Approximate values from a learned model for possibly hypothetical materials (not calculations)

ScNi₆In (space group P4/mmm, #123) | ML-r2SCAN | C33: 229 GPa
O₂H₂Cl₂N₂PbSe₂ (space group P2₁2₁2₁, #19) | ML-r2SCAN+rVV10 | C33: 42 GPa
Ba₃Li₃Co₅Ge₇ (space group P4mm, #99) | ML-r2SCAN | C33: 55 GPa
Cr₂In₃Ge₂As₃Se₅ (space group P3m1, #156) | ML-r2SCAN+rVV10 | C33: 53 GPa